Neural-network predictions for known or invented materials (not simulated directly)

crystal & functional & remark & electron barrier [eV] \\
\hline
Fm-3m Al(111) on Pnma InSbS3(001) & ML-r2SCAN+rVV10 with HSE06 band edges & this method failed a lab check & 0.30 \\
Imm2 Cu2GeTe3(010) on P4/nmm CaHCl(001) & ML-r2SCAN+rVV10 with HSE06 band edges & this method failed a lab check & 2.63 \\
Fm-3m Pd(100) on R-3c Al2O3(0001), fit 4 & ML-r2SCAN+rVV10 with HSE06 band edges & this method failed a lab check & 5.21 \\
Fm-3m ErAs(100) on P63mc ZnO(11-20) & ML-r2SCAN+rVV10 with HSE06 band edges & this method failed a lab check; 4f levels left out & -0.02 \\
La2Si2O7(011) (P2_1/c) covered by NbSb2(001) (C2/m) & ML-r2SCAN+rVV10 with HSE06 band edges & this method failed a lab check & 2.73 \\
BaZnO2(0001) (P3_121) covered by Ti(0001) (P6_3/mmc) & ML-r2SCAN+rVV10 with HSE06 band edges & this method failed a lab check & 0.46 \\
ZnRh2O4(111) (Fd-3m) covered by TiSi2(001) (Fddd) & ML-r2SCAN+rVV10 with HSE06 band edges & this method failed a lab check & 0.93 \\
Ba3P4(100) (Fdd2) covered by InTe(100) (Fm-3m) & ML-r2SCAN+rVV10 with HSE06 band edges & this method failed a lab check & 0.44 \\
AgBr(100) (Fm-3m) covered by CrSb(10-10) (P6_3/mmc) & ML-r2SCAN+rVV10 with HSE06 band edges & this method failed a lab check & 0.89 \\
ZnF2(100) (P4_2/mnm) covered by TaC(100) (Fm-3m), fit 4 & ML-r2SCAN+rVV10 with HSE06 band edges & this method failed a lab check & 0.64 \\
Cu2SiSe3(010) (Cc) covered by RhTe(10-11) (P6_3/mmc) & ML-r2SCAN+rVV10 with HSE06 band edges & this method failed a lab check & 0.76 \\
PbSe(100) (Fm-3m) covered by PdGa(110) (P2_13) & ML-r2SCAN+rVV10 with HSE06 band edges & this method failed a lab check & -0.07 \\
P4/nmm ZrSiS(001) on P63/mmc BaAgP(10-10) & ML-r2SCAN+rVV10 with HSE06 band edges & this method failed a lab check & 0.80 \\
LaCuOSe(100) (P4/nmm) covered by V3S(110) (I-42m) & ML-r2SCAN+rVV10 with HSE06 band edges & this method failed a lab check & 1.19 \\
TiO2(110) (P4_2/mnm) covered by Pt(100) (Fm-3m) & ML-r2SCAN+rVV10 with HSE06 band edges & this method failed a lab check & 0.67 \\
BeSiN2(010) (Pna2_1) covered by ThNi2(10-11) (P6/mmm) & ML-r2SCAN+rVV10 with HSE06 band edges & this method failed a lab check & 3.42 \\
InGaO3(11-20) (P6_3/mmc) covered by NiSb2(110) (Pnnm) & ML-r2SCAN+rVV10 with HSE06 band edges & this method failed a lab check & 0.23 \\
BN(0001) (P6_3/mmc) covered by NbAs(103) (I4_1md) & ML-r2SCAN+rVV10 with HSE06 band edges & this method failed a lab check & 3.43 \\
Im-3m Ra(110) on Pn-3m Cu2O(110) & ML-r2SCAN+rVV10 with HSE06 band edges & this method failed a lab check & 0.39 \\
CaO(100) (Fm-3m) covered by BaNbO3(110) (Pm-3m) & ML-r2SCAN+rVV10 with HSE06 band edges & this method failed a lab check & 1.88 \\
BiOF(001) (P4/nmm) covered by Al(111) (Fm-3m) & ML-r2SCAN+rVV10 with HSE06 band edges & this method failed a lab check & 0.21 \\
TlCl(110) (Pm-3m) covered by Nb3Ge(111) (Pm-3n) & ML-r2SCAN+rVV10 with HSE06 band edges & this method failed a lab check & 0.07 \\
R-3m PdCoO2(01-12) on Pnma SrSnO3(001) & ML-r2SCAN+rVV10 with HSE06 band edges & this method failed a lab check & 0.52 \\
HfO2(100) (Pca2_1) covered by MgCu2(111) (Fd-3m) & ML-r2SCAN+rVV10 with HSE06 band edges & this method failed a lab check & 1.35 \\